Neural-network predictions for possibly hypothetical materials (not first-principles results)

- Sr3H4C9N14 (Pmma): ML-r2SCAN formation energy -0.31 eV/atom
- Cu3AlO6 (R-3m), O migration by the vacancy mechanism, charge: -2, path: the easiest: ML-r2SCAN on a learned potential's paths migration barrier 1.30 eV
- Ni3Ru on a ZrO2 substrate: ML-r2SCAN (remark: a learned potential made the glass) unrelaxed work of separation 1.98 J/m²
- Ge2SeO6 (P42/mnm), neutral O vacancy defect, O-rich: ML-r2SCAN+U formation energy 2.85 eV
- calcium indium fluoride (CaIn2F8) (I-42m), (103) facet: ML-r2SCAN ionization potential 9.09 eV
- strontium magnesium hafnium sulfide (SrMgHf2S6) (Pmn21): ML-HSEsol static dielectric constant 29.9
- silver cobalt oxide (AgCo3O8) (P-1), at 300 K: ML-r2SCAN isotopically pure lattice thermal conductivity 23.2 W/(m K)
- CuPt2(PO4)2 (P1): ML-r2SCAN+U hole mass 4.8 m_e
- AgCaInF6 (P42nm): ML-HSE06 estimated band gap 3.96 eV
- bilayer Ta3Br8: ML-r2SCAN+rVV10 (remark: this method failed a lab check) work of separation 0.238 J/m²
- amorphous Ta52Si48 oxynitride with 35% N: ML-r2SCAN (remark: a learned potential made the glass) formation energy -2.16 eV/atom
- amorphous In39Ti30Sc21Sn10 oxide: ML-r2SCAN+rVV10 (remark: a learned potential made the glass) Young's modulus 119 GPa
- AgZnTlTe3 (Cmmm), Tl vacancy: ML-r2SCAN+rVV10 with HSE06 band edges (remark: further charges may be stable) transition level above valence band (0/-1) 0.00 eV
- Sr2YTaO6 (P21/c): ML-r2SCAN bulk modulus 150 GPa
- TaSiLaON glass (14.3 at.% Ta, 12.9 at.% Si, 9.6 at.% La, 37.9 at.% O and 25.3 at.% N): ML-HSE06 (remark: a learned potential made the glass) estimated gap with tail states 3.59 eV
- Sc7GaGe7IrO28 (P41212): an ML model of an optimally tuned hybrid with spin-orbit coupling estimated band gap 3.28 eV
- bismuth beryllium technetium oxide (BiBe6Tc11O24) (C2/m): ML-r2SCAN electronic permittivity by r2SCAN 9.3
- HfK2Br2Cl4 (C2/m): ML-r2SCAN+rVV10 electron effective mass 2.14 m_e
- calcium nickel silicide (CaNi5Si2) (I4/mmm): ML-r2SCAN shear modulus 63 GPa
- Ba0.5Sr0.5HfO3/PbZr0.5Ti0.5O3 interface on a (001) SrSnO3 substrate: an ML model of a dielectric-dependent hybrid+SOC (remark: this method failed a lab check) electron barrier from the first layer into the second -1.53 eV
- zirconium gallium carbide (ZrGa4C4) (I4/m), (101) facet: ML-r2SCAN surface energy 1.20 J/m2
- Sc10Si3TePdPt3 (P4mm), (101) surface: ML-RPBE adsorption energy of N by RPBE -1.99 eV
- LaBi7Ag8K8Cl40(112) slab (P-1): ML-r2SCAN ionization potential 6.36 eV
- lead molybdenum oxide (PbMo2O8) (P2/c): ML-HSE06 estimated band gap 2.97 eV